A machine-learned model estimated all of the following values to approximate the stated functional; they are not calculations or measurements. Some random noise has been added.

Applied to the S_N substitutional defect and an extra Fe atom between lattice sites in adjacent positions in the wurtzite GaN lattice, estimated HSE06 gives the pair binding strength (energy by which the neutral pair lies below its separate neutral constituents) as 0.7 eV.
If you need the complex binding energy (sum of the two neutral formation energies minus that of the neutral pair) for the first-neighbour pair formed by Au occupying one La site and a single Pd interstitial in La2O3, estimated HSE06 gives 4.75 eV.
For bixbyite Y2O3 with In on the Y sublattice sitting right next to interstitial Al (remark: all defects neutral), estimated HSE06 gives the pair binding energy as 1.7 eV.
The table lists the estimated HSE06 binding energy (neutral pair relative to its separate neutral parts, positive if bound) for an empty O lattice site adjacent to an extra S atom between lattice sites in Ga2O3 as about 5.9 eV.
The predicted pairing energy (isolated neutral defects minus neutral pair, positive if bound) for a single vanadium adatom with a single Na adatom as its nearest neighbour in monolayer MoS2, using estimated HSE06, is 0.40 eV.
When one Bi atom in place of a host N atom in the first coordination shell of As occupying one N site in Si3N4 (P63/m) is treated with estimated HSE06, the defect binding energy (pair and separate parts all uncharged, positive means bound) is about -0.7 eV.
Note that the estimated HSE06 neutral-pair binding energy for the Cr_La substitutional defect directly beside Cl substituting for O in La2O3 is 1.2 eV.
For the Sb_O substitutional defect with Ni occupying one In site as its nearest neighbour in bixbyite In2O3, the estimated HSE06 binding energy (neutral pair relative to its separate neutral parts, positive if bound) is 1.92 eV.
When a defect pair in monolayer MoS2 with one W atom in place of a host Mo atom next to an extra Li atom on the monolayer is treated with estimated HSE06, the binding energy (drop in energy from two distant neutral defects to one neutral pair) is about 1.9 eV.
Within estimated HSE06, the defect-pair binding energy for the Ru_Si substitutional defect and a single Ta interstitial on neighbouring sites in hafnon, HfSiO4 (remark: all defects neutral) comes to 8.1 eV.
The value we adopt for the estimated HSE06 neutral-state binding energy of substitutional B on the Si site directly beside an interstitial Cr atom in SiO2 (P3221) is 6.80 eV.
As for a defect pair in bixbyite In2O3 with a single C interstitial next to an extra W atom between lattice sites, the pair dissociation energy (energy needed to split the neutral pair into isolated neutral defects) with estimated HSE06 comes out at 2.4 eV.
Within the estimated HSE06 approximation, the binding energy (separated minus paired, all defects neutral) for a complex of an interstitial Pd atom and the Co_Si substitutional defect at nearest-neighbour separation in SiC (P63mc) takes the value about 4.4 eV.
The binding energy (separated minus paired, all defects neutral) obtained with estimated HSE06 for the first-neighbour pair formed by one Zn atom in place of a host Ge atom and an extra O atom between lattice sites in rutile GeO2 is 0.7 eV.
Estimated pair binding strength (energy by which the neutral pair lies below its separate neutral constituents) for one Co atom in an interstitial position and an extra Au atom between lattice sites side by side in hexagonal La2O3 (estimated HSE06): about 3.49 eV.
This section concerns bixbyite Y2O3 containing substitutional Au on the Y site and one Sc atom in an interstitial position as nearest neighbours, whose binding energy (energy released when two neutral defects form a neutral pair) in estimated HSE06 is 7.23 eV.
Estimated HSE06 predicts the neutral-pair binding energy for Sn on the Si sublattice and substitutional Mn on the Si site in adjacent positions in the HfSiO4 lattice to be 1.0 eV.
